## tetragonal In2HgSb12Pd2Au6 (space group P4mm), (103) surface plane
ML-r2SCAN results
surface energy per unit area: 0.45 J/m^2

## Ho2Mg (space group I4/mcm), (312) surface
ML-r2SCAN results
surface energy per unit area: 1.00 J/m^2

## rhombohedral BaNb2As2O11 (space group R-3m), (0001) surface plane
ML-r2SCAN results
surface energy per unit area: 0.62 J/m^2

## tetragonal Ba3Y8ZnO16 (space group P-4m2), (101) surface plane
ML-r2SCAN results
surface energy per unit area: 1.08 J/m^2